{"formula": "monoclinic CaInNbO5", "sg": "C2/c", "case": "(13-1) slab, from the bulk band edges", "xc": "ML-DFT (r2SCAN)", "ionization potential (IP) [eV]": 7.07}
{"formula": "orthorhombic LiCaSCl", "sg": "Pmma", "case": "(001) slab, from the bulk band edges", "xc": "ML-hybrid DFT (HSE06)", "ionization potential (IP) [eV]": 6.44}
{"formula": "TlGaMo2O8", "sg": "P-3m1", "case": "(10-12) surface, from the bulk band edges", "xc": "ML-DFT (r2SCAN)", "ionization potential (IP) [eV]": 8.08}
{"formula": "orthorhombic Fr2KLuF6", "sg": "Fmmm", "case": "(011) slab, from the bulk band edges", "xc": "ML-DFT (r2SCAN)", "ionization potential (IP) [eV]": 6.25}
{"formula": "alpha-Sr2Cu(BO3)2", "case": "(10-1) slab, from the bulk band edges", "xc": "ML-DFT (r2SCAN)", "ionization potential (IP) [eV]": 4.51}
{"formula": "MoP2O6", "sg": "P21/m", "case": "(014) surface, from the bulk band edges", "xc": "ML-hybrid DFT (HSE06)", "ionization potential (IP) [eV]": 6.68}
{"formula": "hexagonal LaTa7O19", "sg": "P-6c2", "case": "(0001) slab, from the bulk band edges", "xc": "ML-DFT (r2SCAN)", "ionization potential (IP) [eV]": 8.67}
{"formula": "Ca3ZnO4", "sg": "P4/mmm", "case": "(110) surface, from the bulk band edges", "xc": "ML-DFT (r2SCAN)", "ionization potential (IP) [eV]": 4.28}
{"formula": "tetragonal Ge4Te3Se", "sg": "I4/m", "case": "(110) slab, from the bulk band edges", "xc": "ML-r2SCAN+rVV10", "ionization potential (IP) [eV]": 4.41}
{"formula": "orthorhombic Rb4Sc2Mo4RuO20", "sg": "Cmc21", "case": "(100) slab, from the bulk band edges", "xc": "ML-DFT (r2SCAN)", "ionization potential (IP) [eV]": 5.62}
{"formula": "orthorhombic CsGaCl4", "sg": "Pnma", "case": "(001) slab, from the bulk band edges", "xc": "ML-hybrid DFT (HSE06)", "ionization potential (IP) [eV]": 8.60}
{"formula": "triclinic Sr16Ti6IrTaO32", "sg": "P-1", "case": "(011) slab, from the bulk band edges", "xc": "ML-hybrid DFT (HSE06)", "ionization potential (IP) [eV]": 3.85}
{"formula": "monoclinic Ba2As7Br", "sg": "P21/m", "case": "(10-2) slab, from the bulk band edges", "xc": "ML-DFT (r2SCAN)", "ionization potential (IP) [eV]": 4.43}
{"formula": "Y2MoO5(O2)", "sg": "P2/c", "case": "(201) surface, from the bulk band edges", "xc": "ML-hybrid DFT (HSE06)", "ionization potential (IP) [eV]": 7.73}
{"formula": "tetragonal Cu2HfGeSe4", "sg": "I-42m", "case": "(001) slab, from the bulk band edges", "xc": "ML-hybrid DFT (HSE06)", "ionization potential (IP) [eV]": 5.39}
{"formula": "monoclinic BaZr(CN)4·5H2O", "sg": "C2/m", "case": "(010) slab, from the bulk band edges", "xc": "ML-r2SCAN+rVV10", "ionization potential (IP) [eV]": 6.73}